Machine-learning estimates, not calculations

{"compound": "film of orthorhombic ZrSi₂(010) on cubic YH₂(111)", "method": "surrogate r2SCAN+rVV10", "work of separation [J/m²]": 2.42}
{"compound": "P21212 Pd7Se4(010) on Pm-3m SrHg(100)", "method": "surrogate r2SCAN+rVV10", "work of separation [J/m²]": 2.7}
{"compound": "film of cubic ScRh₃(110) on rhombohedral KLaTe₂(101̄4)", "method": "surrogate r2SCAN+rVV10", "remark": "this method failed a lab check: work of separation", "work of separation [J/m²]": 1.65}
{"compound": "I4/m Nb4N5(001) on Pnnm RuSb2(101)", "method": "surrogate r2SCAN+rVV10", "remark": "this method failed a lab check: work of separation", "work of separation [J/m²]": 1.55}
{"compound": "film of tetragonal Nb₅Te₄(110) on cubic NaH(100)", "method": "surrogate r2SCAN+rVV10", "remark": "this method failed a lab check: work of separation", "work of separation [J/m²]": 0.4}
{"compound": "film of cubic YZn(110) on tetragonal CuInSe₂(110)", "method": "surrogate r2SCAN+rVV10", "remark": "this method failed a lab check: work of separation", "work of separation [J/m²]": 1.92}
{"compound": "film of hexagonal Nd(0001) on hexagonal BaAg₅(112̄1)", "method": "surrogate r2SCAN+rVV10", "work of separation [J/m²]": 1.83}
{"compound": "film of cubic PbSe(100) on tetragonal Bi₂OS₂(001)", "method": "surrogate r2SCAN+rVV10", "work of separation [J/m²]": 0.37}
{"compound": "film of cubic Ca(100) on tetragonal MgGeP₂(001)", "method": "surrogate r2SCAN+rVV10", "remark": "this method failed a lab check: work of separation", "work of separation [J/m²]": 3.3}
{"compound": "film of cubic Pt(110) on cubic PbSe(111)", "method": "surrogate r2SCAN+rVV10", "remark": "this method failed a lab check: work of separation", "work of separation [J/m²]": 1.74}
{"compound": "rock salt-structured TaN(110) covered by Al₃Sc(111)", "method": "surrogate r2SCAN+rVV10", "remark": "this method has passed no lab check, and failed one on pairs that react", "work of separation [J/m²]": 3.29}
{"compound": "film of tetragonal Mn₂Au(001) on tetragonal MgF₂(101)", "method": "surrogate r2SCAN+rVV10", "remark": "this method failed a lab check: work of separation", "work of separation [J/m²]": 0.61}
{"compound": "film of hexagonal BeO(101̄0) on orthorhombic KAuO₂(010)", "method": "surrogate r2SCAN+rVV10", "work of separation [J/m²]": 0.26}
{"compound": "I4/mcm Ta2Ni(211) on I41/amd ZrSiO4(110)", "method": "surrogate r2SCAN+rVV10", "remark": "this method failed a lab check: work of separation", "work of separation [J/m²]": 1.71}
{"compound": "anatase-structured TiO₂(101) covered by La(111)", "method": "surrogate r2SCAN+rVV10", "remark": "this method failed a lab check: a work of adhesion's change between two substrates", "work of separation [J/m²]": 2}
{"compound": "film of hexagonal Sr(101̄1) on tetragonal Ta₃B₂(110)", "method": "surrogate r2SCAN+rVV10", "work of separation [J/m²]": 2.29}
{"compound": "film of cubic ThGe(100) on tetragonal Y₂BiO₂(001)", "method": "surrogate r2SCAN+rVV10", "work of separation [J/m²]": 1.83}
{"compound": "film of hexagonal Hf₅Si₃(101̄0) on tetragonal ZnSiAs₂(110)", "method": "surrogate r2SCAN+rVV10", "remark": "this method failed a lab check: work of separation", "work of separation [J/m²]": 2.73}
{"compound": "film of hexagonal NbGe₂(101̄1) on cubic Pd(111)", "method": "surrogate r2SCAN+rVV10", "work of separation [J/m²]": 3.75}
{"compound": "film of hexagonal K₃Sb(0001) on orthorhombic NaAlF₄(010)", "method": "surrogate r2SCAN+rVV10", "work of separation [J/m²]": 0.4}
{"compound": "Pnma Nb2C(100) on Pnma SrCaGe(001)", "method": "surrogate r2SCAN+rVV10", "remark": "this method failed a lab check: work of separation", "work of separation [J/m²]": 1.88}
{"compound": "film of cubic Ca(110) on orthorhombic LaAsTe(001)", "method": "surrogate r2SCAN+rVV10", "remark": "this method failed a lab check: work of separation", "work of separation [J/m²]": 1.39}
{"compound": "film of hexagonal AlB₂(0001) on hexagonal MgTe(112̄0)", "method": "surrogate r2SCAN+rVV10", "remark": "this method failed a lab check: work of separation", "work of separation [J/m²]": 0.47}
{"compound": "film of hexagonal Nb₃Se₄(101̄0) on cubic AlSb(110)", "method": "surrogate r2SCAN+rVV10", "remark": "this method failed a lab check: work of separation", "work of separation [J/m²]": 0.82}
{"compound": "film of tetragonal Pd₄Se(100) on orthorhombic BaAu₂P₄(001)", "method": "surrogate r2SCAN+rVV10", "remark": "this method failed a lab check: work of separation", "work of separation [J/m²]": 2.77}
{"compound": "film of TaN(101̄0) (P6̄2m) on tetragonal Ba₂ZrS₄(001)", "method": "surrogate r2SCAN+rVV10", "remark": "this method failed a lab check: work of separation", "work of separation [J/m²]": 2.36}
{"compound": "film of cubic Cu(110) on cubic BP(100)", "method": "surrogate r2SCAN+rVV10", "remark": "this method failed a lab check: work of separation", "work of separation [J/m²]": 3.06}
{"compound": "Immm Ti3B4(001) on Pnnm CuSe2(001)", "method": "surrogate r2SCAN+rVV10", "work of separation [J/m²]": 3.23}
{"compound": "film of hexagonal YCo₅(112̄1) on cubic Cr₃Si(100)", "method": "surrogate r2SCAN+rVV10", "work of separation [J/m²]": 4.45}
{"compound": "film of cubic HfMo₂(110) on tetragonal Ga₂AsP(100) [zincblende (110)]", "method": "surrogate r2SCAN+rVV10", "remark": "this method failed a lab check: work of separation", "work of separation [J/m²]": 3.52}
{"compound": "film of tetragonal ScVO₄(101) on cubic ErAuSn(110)", "method": "surrogate r2SCAN+rVV10", "work of separation [J/m²]": 1.64}
{"compound": "Pm-3m ZrIr3(100) on R-3m KDyS2(10-14)", "method": "surrogate r2SCAN+rVV10", "remark": "this method failed a lab check: work of separation", "work of separation [J/m²]": 1.81}